# Predictions of a model fitted to DFT for possibly hypothetical materials

Within ML-r²SCAN, BaGa4O6F2 in P21/c is found to have a mean electron mass of 0.39 electron masses. Within ML-r²SCAN+rVV10 with HSE06 band edges, a LaCuO$_{2}$ (11$\bar{2}$0) (R$\bar{3}$m)/Cu$_{3}$NbSe$_{4}$ (100) (P$\bar{4}$3m) junction is found to have a valence offset (film less substrate) of 0.03 eV.